Machine-learned estimates follow: all values approximate what the named method would give, and none is a calculation or measurement. Some random noise has been added.

For Ir(001) bonded to Ta₃N₅(011) (pseudobrookite structure) with 4.5 atoms/nm² of hydrogen in between (remark: this method failed its lab check), the surrogate r²SCAN+rVV10 relaxed separation work is 2.12 J/m².
If you need the interfacial work of separation for the Cd(0001)/MoSi₂(110) (molybdenum disilicide structure) interface with 7.6 atoms of carbon per square nanometre (remark: this method has passed no lab check, and failed one on pairs that react), surrogate r²SCAN+rVV10 gives 1.2 J/m².
Surrogate r²SCAN+rVV10 relaxed work of separation (cost per unit area of detaching the film, with the impurity on the more favourable face) for an interface holding 7.0 atoms of hydrogen per square nanometre between Au(111) and PdCoO₂(011̄2) (delafossite structure) (remark: this method has passed no lab check, and failed one on pairs that react): about 1.2 J/m².
If surrogate r²SCAN+rVV10 is used for Ru(0001)/PdCoO₂(011̄2) (delafossite structure) with a sheet density of 1.2e15 oxygen atoms per cm² between film and substrate (remark: this method has passed no lab check, and failed one on pairs that react), the resulting work of separation after relaxation is 0.82 J/m².
Result for an overlayer of Nb(110) on HfSi(210) (FeB structure) with 3.8e14 fluorine atoms per square centimetre at the buried interface (remark: not checked against measurements), surrogate r²SCAN level, relaxed work of separation: 1.9 J/m².
Here the relaxed work of adhesion for a film of K(110) on LaAlO₃(112̄0) (rhombohedral perovskite structure) with a sheet density of 8.2e14 oxygen atoms per cm² at the interface (remark: not checked against measurements) is given by surrogate r²SCAN as 0.9 J/m².
The entry for the Pd(111)-on-HfO₂(210) (polar orthorhombic hafnia structure) interface carrying 7.0 atoms/nm² of fluorine (remark: not checked against measurements) records the surrogate r²SCAN relaxed interfacial work of separation as 1.28 J/m².
The surrogate r²SCAN+rVV10 functional places the relaxed separation work for Ti(0001) deposited over chlorine at a coverage of 0.60 ML on AlF₃(011̄2) (rhombohedral trifluoride structure) (remark: this method failed a lab check: a work of adhesion's change between two substrates) at 0.34 J/m².
For the Ag(111)/LaOBr(001) (matlockite structure) interface with 2.9 atoms of hydrogen per square nanometre (remark: not checked against measurements), we find the surrogate r²SCAN separation energy per unit area (after relaxation, impurity kept on the side that minimizes the energy) to be 0.29 J/m².
